Surrogate-model predictions for possibly hypothetical materials

Calculations on the interface of AgNbO₃ with KTaO₃, strained to SrTiO₃ (001) with an ML model of a dielectric-dependent hybrid + spin-orbit coupling (remark: this method failed a lab check) yield a barrier height for electrons going from AgNbO₃ to KTaO₃ of 0.61 eV. Calculations on PbHfO3/Ba0.5Pb0.5SnO3 on La0.5Bi0.5LuO3(001) with an ML model of a dielectric-dependent hybrid + spin-orbit coupling (remark: this method failed a lab check) yield a barrier height for electrons going from PbHfO₃ to Ba₀.₅Pb₀.₅SnO₃ of -1.23 eV. Calculations on the interface of Pb₀.₅Ba₀.₅HfO₃ with AgSb₀.₂₅Nb₀.₇₅O₃, strained to LaSc₀.₇₅In₀.₂₅O₃ (001) with an ML model of a dielectric-dependent hybrid + spin-orbit coupling (remark: this method failed a lab check) yield a barrier height for electrons going from Ba₀.₅Pb₀.₅HfO₃ to AgNb₀.₇₅Sb₀.₂₅O₃ of -1.71 eV. Calculations on the interface of Sr₀.₅Ca₀.₅Hf₀.₇₅Sn₀.₂₅O₃ with Pb₀.₅Sr₀.₅ZrO₃, strained to SrSnO₃ (001) with an ML model of a dielectric-dependent hybrid + spin-orbit coupling (remark: this method failed a lab check) yield a barrier height for electrons going from Sr₀.₅Ca₀.₅Hf₀.₇₅Sn₀.₂₅O₃ to Sr₀.₅Pb₀.₅ZrO₃ of -1.01 eV. With an ML model of a dielectric-dependent hybrid + spin-orbit coupling, we obtain for the interface of β-AlGaO₃ with β-Ga₀.₅Al₁.₅O₃, strained to β-Al₀.₇₅Ga₁.₂₅O₃ (001) (remark: this method failed a lab check) a barrier height for electrons going from β-AlGaO₃ to β-Al₁.₅Ga₀.₅O₃ of 0.39 eV. Calculations on the interface of β-Ga₂O₃ with β-Ga₀.₇₅Al₁.₂₅O₃, strained to β-AlIn₀.₅Ga₀.₅O₃ (001) with an ML model of a dielectric-dependent hybrid + spin-orbit coupling (remark: this method failed a lab check) yield a barrier height for electrons going from β-Ga₂O₃ to β-Al₁.₂₅Ga₀.₇₅O₃ of 1.07 eV. With an ML model of a dielectric-dependent hybrid + spin-orbit coupling, we obtain for the interface of La₀.₅Y₀.₅Al₀.₅Sc₀.₅O₃ with BiSc₀.₇₅Al₀.₂₅O₃, strained to CaTiO₃ (001) (remark: this method failed a lab check) a barrier height for electrons going from La₀.₅Y₀.₅Al₀.₅Sc₀.₅O₃ to BiAl₀.₂₅Sc₀.₇₅O₃ of -2.13 eV. With an ML model of a dielectric-dependent hybrid + spin-orbit coupling, we obtain for the interface of Ba₀.₅Pb₀.₅Zr₀.₅Sn₀.₅O₃ with CaGe₀.₅Sn₀.₅O₃, strained to SrSnO₃ (001) (remark: this method failed a lab check) a barrier height for electrons going from Ba₀.₅Pb₀.₅Zr₀.₅Sn₀.₅O₃ to CaSn₀.₅Ge₀.₅O₃ of -1.11 eV. With an ML model of a dielectric-dependent hybrid + spin-orbit coupling, we obtain for the interface of β-Al₀.₂₅In₀.₅Ga₁.₂₅O₃ with β-Ga₀.₇₅Al₁.₂₅O₃, strained to β-Al₀.₅In₀.₅GaO₃ (010) (remark: this method failed a lab check) a barrier height for electrons going from β-Al₀.₂₅In₀.₅Ga₁.₂₅O₃ to β-Al₁.₂₅Ga₀.₇₅O₃ of 1.36 eV. With an ML model of a dielectric-dependent hybrid + spin-orbit coupling, we obtain for the interface of β-Al₀.₂₅In₀.₂₅Ga₁.₅O₃ with β-Ga₁.₅Al₀.₅O₃, strained to β-AlGaO₃ (001) (remark: this method failed a lab check) a barrier height for electrons going from β-Al₀.₂₅In₀.₂₅Ga₁.₅O₃ to β-Al₀.₅Ga₁.₅O₃ of 0.47 eV. Calculations on the interface of Ca₀.₅Pb₀.₅Zr₀.₇₅Sn₀.₂₅O₃ with SrTi₀.₂₅Sn₀.₇₅O₃, strained to SrHf₀.₇₅Ti₀.₂₅O₃ (001) with an ML model of a dielectric-dependent hybrid + spin-orbit coupling (remark: this method failed a lab check) yield a barrier height for electrons going from Ca₀.₅Pb₀.₅Zr₀.₇₅Sn₀.₂₅O₃ to SrSn₀.₇₅Ti₀.₂₅O₃ of -0.64 eV. Calculations on the interface of β-Ga₁.₇₅In₀.₂₅O₃ with β-Al₀.₂₅In₀.₂₅Ga₁.₅O₃, strained to β-Al₀.₂₅Ga₁.₇₅O₃ (010) with an ML model of a dielectric-dependent hybrid + spin-orbit coupling (remark: this method failed a lab check) yield a barrier height for electrons going from β-In₀.₂₅Ga₁.₇₅O₃ to β-Al₀.₂₅In₀.₂₅Ga₁.₅O₃ of 0.23 eV. Calculations on BaSnO3/CaZr0.5Ge0.5O3 on Ba0.5Ca0.5HfO3(001) with an ML model of a dielectric-dependent hybrid + spin-orbit coupling (remark: this method failed a lab check) yield a barrier height for electrons going from BaSnO₃ to CaZr₀.₅Ge₀.₅O₃ of 3.02 eV. Calculations on β-Al0.5Ga1.5O3/β-Al0.25In0.25Ga1.5O3 on β-Al0.25Ga1.75O3(010) with an ML model of a dielectric-dependent hybrid + spin-orbit coupling (remark: this method failed a lab check) yield a barrier height for electrons going from β-Al₀.₅Ga₁.₅O₃ to β-Al₀.₂₅In₀.₂₅Ga₁.₅O₃ of -0.51 eV. With an ML model of a dielectric-dependent hybrid + spin-orbit coupling, we obtain for the interface of LaSc₀.₅Al₀.₅O₃ with LaScO₃, strained to CeScO₃ (001) (remark: this method failed a lab check) a barrier height for electrons going from LaAl₀.₅Sc₀.₅O₃ to LaScO₃ of -0.03 eV. Calculations on the interface of Ba₀.₅Pb₀.₅Hf₀.₇₅Sn₀.₂₅O₃ with Ca₀.₅Sr₀.₅ZrO₃, strained to BiScO₃ (001) with an ML model of a dielectric-dependent hybrid + spin-orbit coupling (remark: this method failed a lab check) yield a barrier height for electrons going from Ba₀.₅Pb₀.₅Hf₀.₇₅Sn₀.₂₅O₃ to Sr₀.₅Ca₀.₅ZrO₃ of 0.94 eV.